Q: What does ML-r2SCAN+U shifted to the HSE06 gap give for orthorhombic LiNiPS4 in No. 63?
A: The direct optical absorption onset E_onset at 1 μm⁻¹ is 2.67 eV.

Task: estimate the ML-r²SCAN result for orthorhombic Sc2UHgPdO10 in No. 36.
Answer: E(VB) − E(VB−1) in the spin channel of the valence-band maximum 0.018 eV